Output of a DFT surrogate for real and hypothetical materials (not simulated directly).

Compound; Space group; Case; Method; Result
PtTa; P-3m1; (10-12) surface; ML-DFT (r2SCAN); r2SCAN-calculated fluorine adsorption energy ΔE_F -2.09 eV
CrRuRh4 intermetallic; C2/m; (131) surface plane; an ML model of the study of adsorption in HSE06+D4 (starting from r²SCAN's structures); hydrogen adsorption energy E_ads at the HSE06-D4 level -0.91 eV
(11-1) TaTi19Ga3Bi2P6 surface; P-1; -; ML-DFT (r2SCAN); r2SCAN-calculated hydrogen adsorption energy ΔE_H -1.37 eV
(001) Hf2Sb3Te surface; P4mm; -; ML-RPBE; ΔE_ads(OH) at the RPBE level -0.60 eV